Within ML-r2SCAN+rVV10, WC-terminated W2C (110) (ζ-Fe2N structure) with a Be (0001) overlayer (remark: this method failed a lab check) is found to have an interface separation energy of 3.68 J m-2. Tl dissolved in Ta at 450 K was studied in ML-r2SCAN, where its free energy of solute segregation to grain boundaries equals -0.55 eV. Within ML-r2SCAN+rVV10 with HSE06 band edges, P-3m1 NiTe2(0001) on P-4m2 AlInAs2(100) [zincblende (110)] (remark: this method failed a lab check) is found to have an E_c − E_F at the interface of 0.71 eV. a film of trigonal ZrTe2 (0001) on cubic Cu3VS4 (100) was studied in ML-r2SCAN+rVV10 with HSE06 band edges (remark: this method failed a lab check), where its E_c − E_F at the interface equals 1.42 eV. Within ML-r2SCAN, hexagonal CoFe2GaTe2 (10-10) in P6_3/mmc is found to have a workfunction of 4.56 eV. La3Mg2GaCo12 in Imm2 was studied in ML-r2SCAN, where its predicted energy gap equals 0.00 eV. tetragonal Y2MoO5 (001) in I4/m was studied in ML-r2SCAN, where its γ_surf equals 1.05 J m-2. tetragonal Mo2O(PO4)2 in P4/m was studied in ML-HSE06, where its predicted energy gap equals 1.90 eV. monoclinic CaZnHf2O6 (010) in C2/c (from the bulk band edges) was studied in ML-HSE06, where its VBM depth below vacuum equals 7.43 eV. Within ML-r2SCAN with hybrid band edges, amorphous Sc0.7Mg0.3O0.82N0.35 on 4H-SiC (remark: a learned potential made the glass; this method failed a lab check) is found to have a conduction-band edge of Sc0.7Mg0.3O0.82N0.35 above that of 4H-SiC of 0.08 eV. A Fe_i center in monoclinic SrPbLaFeO6 in P2_1 (at the allowed chemical potentials that minimize its formation energy) was studied in ML-r2SCAN with HSE06 band edges (remark: further charges may be stable), where its midgap formation energy equals 2.43 eV. Zr4AgIn3 in I4/mmm was studied in ML-r2SCAN, where its G equals 43.2 GPa. monoclinic CH4LiO3As in P2_1/c was studied in ML-r2SCAN+rVV10, where its hole eff. mass equals 9.7 m_0. Within ML-HSE06+SOC, In0.25Al0.75N/Al0.875Ga0.125N on ZnO(0001) (remark: this method failed a lab check) is found to have a conduction-band edge of Al0.875Ga0.125N above that of In0.25Al0.75N of 0.95 eV. Within ML-r2SCAN with HSE06 band edges, a V_As center in rhombohedral ordered GaAs0.5P0.5 in R3m (remark: further charges may be stable) is found to have a (+/0) donor level above the valence band of 0.66 eV. trigonal Ba3NiSb2O9 in P-3m1 was studied in ML-HSE06, where its predicted energy gap equals 1.91 eV. Within ML-r2SCAN with HSE06 band edges, O vacancy in NdInO3 in Pnma (in the growth that favours it most) (remark: further charges may be stable) is found to have a midgap formation energy of 0.71 eV. tetragonal CdAl2SnAs4 (211) in I-42m was studied in ML-r2SCAN+rVV10, where its VBM depth below vacuum equals 5.31 eV. LaIr2Zn4 in P42/mnm was studied in ML-r2SCAN, where its G equals 31.0 GPa. Cr3Ga on ZnTe(110) was studied in ML-r2SCAN with HSE06 band edges (remark: this method failed a lab check), where its E_c − E_F at the interface equals 1.08 eV. A V_Pd center in orthorhombic Fr2Pd3Se4 in Fmmm (at the allowed chemical potentials that minimize its formation energy) was studied in ML-r2SCAN with HSE06 band edges (remark: further charges may be stable), where its midgap formation energy equals 1.19 eV. a film of tetragonal YB4 (100) on antiperovskite Sr3BiN (110) was studied in ML-r2SCAN+rVV10 with HSE06 band edges (remark: this method failed a lab check), where its E_c − E_F at the interface equals 0.31 eV. Cs2Au3Si in P4/mmm was studied in ML-r2SCAN, where its ω_p equals 3.21 eV. Within ML-r2SCAN+rVV10, monoclinic La3NSe3 in C2/m is found to have a hole eff. mass of 1.63 m_0. Within ML-r2SCAN+rVV10 with HSE06 band edges, single-layer PtTe2/Cd (10-10) (remark: this method failed a lab check) is found to have an E_c − E_F at the interface of 0.66 eV. YScTe2 in R3m was studied in ML-HSE06, where its predicted energy gap equals 0.00 eV. Within ML-r2SCAN with hybrid band edges, the Si0.9B0.1O1.95/InP interface (remark: a learned potential made the glass; this method failed a lab check) is found to have a conduction-band edge of Si0.9B0.1O1.95 above that of InP of 4.53 eV. Within ML-r2SCAN+rVV10 with HSE06 band edges, Li2O (111) (antifluorite structure) with a Na (110) overlayer is found to have an E_c − E_F at the interface of 3.81 eV. the Ga0.8Hf0.2O1.6/Si interface was studied in ML-r2SCAN with hybrid band edges (remark: a learned potential made the glass; this method failed a lab check), where its conduction-band edge of Ga0.8Hf0.2O1.6 above that of Si equals -0.08 eV. tetragonal CaBeF4 (calcium fluoroberyllate) in I4_1/amd was studied in ML-r2SCAN, quasi-harmonic to first order, where its α_V/3 at 300 K (r2SCAN) equals 12.6 ×10⁻⁶ K⁻¹. A N_Ga center in monoclinic ordered In0.5Ga0.5N in Pm was studied in ML-r2SCAN with HSE06 band edges (remark: further charges may be stable), where its (+/0) donor level above the valence band equals 1.26 eV. amorphous Si0.68Ca0.17B0.15O0.702N0.702 was studied in ML-r2SCAN+rVV10 (remark: a learned potential made the glass), where its mass density ρ_m equals 2.67 g/cc.